# Neural-network predictions for materials that may not exist (not first-principles results)

## CaSiAs2S6 (space group Cm, #8), H interstitial defect, in the growth limit that most favours this defect
ML-r2SCAN+rVV10 with HSE06 band edges results
remark: further charges may be stable
formation energy with the Fermi level at midgap: 1.13 eV

## Cd4OS3 (space group Pmn21, #31), substitutional P on the S site, in the growth limit that most favours this defect
ML-r2SCAN with HSE06 band edges results
remark: further charges may be stable
formation energy with the Fermi level at midgap: 1.78 eV

## CdYSbTe (space group R3m), Cd on Y's site, in the growth that favours it most
ML-r2SCAN+rVV10 with HSE06 band edges results
remark: further charges may be stable
formation energy with the Fermi level at midgap: 0.50 eV

## BaSnO3 (space group Pnma), K on Ba's site, in the growth that favours it most
ML-r2SCAN with HSE06 band edges results
remark: further charges may be stable
formation energy with the Fermi level at midgap: 0.72 eV